Y4MnS7 (space group Cm) by ML-HSE06 => high-frequency relative permittivity 6.47
Cs3As2O4 (space group Cmcm) by ML-HSE06 => high-frequency relative permittivity 3.13
K3YBi2Te6 (space group C2/m) by ML-r²SCAN and r²SCAN+rVV10 => high-frequency relative permittivity 8.5
Cd2Bi2S2IBr (space group P-1) by ML-r²SCAN and r²SCAN+rVV10 => high-frequency relative permittivity 8.6